{"compound": "non-crystalline Si0.53Al0.3Hf0.17O0.74N0.74", "method": "ML-r2SCAN+rVV10", "remark": "a learned potential made the glass", "mass density (ρ) [g/cc]": 4.30}
{"compound": "Sc3Ni7B2", "space_group": "Cmmm", "system": "(100) surface", "method": "ML-PBEsol", "specific surface energy [J/m2]": 2.16}
{"compound": "double perovskite Sm2MgIrO6", "method": "ML-r2SCAN", "incompressibility [GPa]": 175}
{"compound": "orthorhombic Ca3SiSb4", "space_group": "Pnma, No. 62", "method": "ML-r2SCAN", "hole mass [m0]": 0.40}
{"compound": "VSn4", "space_group": "P3121", "system": "V and Sn on each other's sites, charge: 0", "method": "ML-r2SCAN", "ΔE for site exchange of a nearby atom pair [eV]": 2.10}
{"compound": "tetragonal SrGa2Si2Pt10", "space_group": "P4/n, No. 85", "method": "ML-r2SCAN", "formation energy [eV/atom]": -0.72}
{"compound": "Fm-3m CaS(100) on Cmce Bi2TeO6(010)", "method": "ML-r2SCAN+rVV10 with HSE06 band edges", "valence band offset ΔEv (positive if lower in the substrate) [eV]": 1.02}
{"compound": "Na3Sc2Nb6IrO21", "space_group": "I222", "method": "ML-r2SCAN", "hole mass [m0]": 8.3}
{"compound": "1L-arsenene contacted by Cd(0001)", "method": "ML-r2SCAN+rVV10 with HSE06 band edges", "remark": "this method failed a lab check", "Schottky barrier height for electrons [eV]": 0.49}
{"compound": "monoclinic C10H12BrMgO3", "space_group": "P21, No. 4", "method": "ML-r2SCAN+rVV10", "CBM effective mass [m0]": 7.9}
{"compound": "film of Cu3Au(111) on 4H-structured SiC(11−20)", "method": "ML-r2SCAN+rVV10", "remark": "this method failed a lab check", "ideal work of separation [J/m2]": 2.50}
{"compound": "monoclinic CsTl2InCl4", "space_group": "P2/m, No. 10", "method": "ML-r2SCAN+rVV10", "hole mass [m0]": 0.59}
{"compound": "tetragonal GeS2", "space_group": "I41/acd, No. 142", "system": "sulfur-site nitrogen (NS)", "method": "ML-r2SCAN+rVV10 with HSE06 band edges", "remark": "further charges may be stable", "trap level Et − Ev (-/0) [eV]": 1.28}
{"compound": "Mg2NbAlGaN5", "space_group": "P321", "method": "ML-r2SCAN", "incompressibility [GPa]": 171}
{"compound": "monoclinic Ba8Sr2Ga (100)", "space_group": "C2/m, No. 12", "method": "ML-r2SCAN+rVV10", "vacuum work function [eV]": 2.39}
{"compound": "amorphous La2O3/Si stack", "method": "ML-r2SCAN with hybrid band edges, after melting in r2SCAN", "remark": "this method failed a lab check", "conduction band offset (CBO, barrier for electrons) [eV]": 1.75}
{"compound": "rhombohedral CsK4Rb3Zr4Te12 (10-14)", "space_group": "R-3m, No. 166", "method": "ML-r2SCAN", "specific surface energy [J/m2]": 0.23}
{"compound": "Lu5Ge3N", "space_group": "P63/mcm", "method": "ML-r2SCAN", "estimated VBM–CBM gap [eV]": 0.00}
{"compound": "monoclinic Cu2FeBr6", "space_group": "C2/c, No. 15", "method": "ML-r2SCAN+U+rVV10", "Drude plasma frequency [eV]": 0.74}
{"compound": "hexagonal CoReN2", "space_group": "P-6m2, No. 187", "system": "neutral vacant nitrogen site (VN), at the N-rich extreme", "method": "ML-r2SCAN", "E_form [eV]": 0.75}
{"compound": "monoclinic SbAsSe4", "space_group": "P21, No. 4", "method": "ML-r2SCAN+rVV10", "remark": "without LO-TO splitting", "highest phonon wavenumber at q = 0 (without LO–TO splitting) [cm^-1]": 276}
{"compound": "CaS3O10", "space_group": "P21/c", "system": "C on O's site", "method": "ML-HSE06", "remark": "further charges may be stable", "trap level Et − Ev (0/+) [eV]": 2.72}
{"compound": "orthorhombic CaIrZnSn", "space_group": "Amm2, No. 38", "system": "neutral vacant iridium site (VIr), at the Ir-rich extreme", "method": "ML-r2SCAN", "E_form [eV]": 1.05}
{"compound": "tetragonal Cu2BeSiS4", "space_group": "I-42m, No. 121", "system": "silicon-site aluminum (AlSi)", "method": "ML-r2SCAN with HSE06 band edges", "remark": "further charges may be stable", "trap level Et − Ev (0/+) [eV]": 0.01}